At the ML-RPBE level, a (001)-oriented Sc4N surface (#12) shows a ΔE_O (RPBE) of -3.64 eV. According to ML-RPBE, a (131)-oriented BaY2MgO5 surface (#38) has a *CH3 adsorption energy ΔE from RPBE of 1.24 eV. At the ML model of the study of adsorption in HSE06 (starting from r2SCAN+rVV10's structures) level, a (011)-oriented Rb2ZnGe3Te2S3 surface (#2) shows a CO adsorption energy (HSE06) of -0.16 eV. At the ML-DFT (r2SCAN) level, a (0001)-oriented MnCu3 surface (#166) shows a r²SCAN ΔE_ads(H) of -0.31 eV. At the ML-DFT (r2SCAN) level, a (0001)-oriented CrPd3 surface (#194) shows a r²SCAN ΔE_ads(N) of -0.34 eV. At the ML-RPBE level, a (110)-oriented Zn2CuSn surface (#225) shows a ΔE_H (RPBE) of 0.22 eV. At the ML model of the study of adsorption in HSE06 (starting from r2SCAN's structures) level, a (0001)-oriented NbN surface (#187) shows a H2O adsorption energy (HSE06) of -1.22 eV. At the ML-RPBE level, a (211)-oriented Ba2Sr5 surface (#15) shows a ΔE_H (RPBE) of -0.58 eV. At the ML-DFT (r2SCAN) level, a (010)-oriented Th3Zr2ZnNi surface (#63) shows a r²SCAN ΔE_ads(H) of -0.95 eV. According to ML-DFT (r2SCAN), the (010) surface of SnAlC (Cmcm) has an energy of adsorption of H2O (r²SCAN meta-GGA) of -0.26 eV. According to ML-RPBE, the (331) surface of Ti6Ni16Ge7 (Fm-3m) has a ΔE_S (RPBE) of -2.87 eV. At the ML-RPBE level, a (001)-oriented ScMgO surface (#129) shows a ΔE_H (RPBE) of -0.33 eV. According to ML-RPBE, a (010)-oriented ZrAuAl2 surface (#63) has a ΔE_H (RPBE) of -0.11 eV. According to ML-DFT (r2SCAN), the (31-2) surface of Rb2SnS3 (C2/m) has a r²SCAN ΔE_ads(O) of 1.73 eV. According to ML-RPBE, a (0001)-oriented BaCu5In surface (#166) has a ΔE_N (RPBE) of 0.43 eV. According to an ML model of the study of adsorption in HSE06+D4 (starting from r2SCAN's structures), a (011)-oriented Sc3GaS6 surface (#54) has a S adsorption energy (HSE06+D4) of 0.01 eV. According to an ML model of the study of adsorption in HSE06 (starting from r2SCAN's structures), a (100)-oriented AlTaO4 surface (#60) has a HSE06 ΔE_ads(H) of 0.76 eV. At the ML model of the study of adsorption in HSE06+D4 (starting from r2SCAN's structures) level, a (010)-oriented Na5CuCo3Si3O12 surface (#7) shows a CO adsorption energy (HSE06+D4) of -0.99 eV. At the ML model of the study of adsorption in HSE06 (starting from r2SCAN+rVV10's structures) level, the (10-17) surface of SrGaCo4BO2 (R-3m) shows a HSE06 ΔE_ads(S) of -2.07 eV. At the ML-RPBE level, a (010)-oriented W3GaSi5 surface (#42) shows a ΔE_Cl (RPBE) of -1.16 eV. At the ML-DFT (r2SCAN) level, a (111)-oriented Li2AgAl surface (#216) shows a r²SCAN ΔE_ads(H) of -0.36 eV. At the ML-RPBE level, a (010)-oriented Zn3Sn surface (#63) shows a *CO adsorption energy ΔE from RPBE of -0.01 eV. According to ML-RPBE, the (100) surface of SnCuGe3 (I4mm) has a ΔE_O (RPBE) of 0.26 eV. According to an ML model of the study of adsorption in HSE06+D4 (starting from r2SCAN's structures), a (20-1)-oriented CuFe2Se4 surface (#12) has a Cl adsorption energy (HSE06+D4) of 0.31 eV. According to an ML model of the study of adsorption in HSE06+D4 (starting from r2SCAN's structures), a (001)-oriented CeSbGe surface (#129) has a CO adsorption energy (HSE06+D4) of -0.75 eV. According to ML-RPBE, the (011) surface of SnZrO (P21/c) has a ΔE_H (RPBE) of -0.11 eV. At the ML model of the study of adsorption in HSE06 (starting from r2SCAN+rVV10's structures) level, a (001)-oriented Ti3ReSi2 surface (#123) shows a HSE06 ΔE_ads(H) of -0.83 eV. According to ML-RPBE, a (112)-oriented B2Si surface (#62) has a ΔE_O (RPBE) of -1.30 eV. At the ML-RPBE level, a (011)-oriented PdRh surface (#62) shows a ΔE_H (RPBE) of -0.40 eV. At the ML-RPBE level, the (11-20) surface of Ga3Fe8Si2BPd2 (P63/mmc) shows a ΔE_O (RPBE) of -0.57 eV. At the ML model of the study of adsorption in HSE06+D4 (starting from r2SCAN's structures) level, a (110)-oriented ZnAu2GeS4 surface (#82) shows an OH adsorption energy (HSE06+D4) of 0.81 eV. At the ML-RPBE level, a (110)-oriented ReFeSi surface (#40) shows a ΔE_C (RPBE) of 1.69 eV.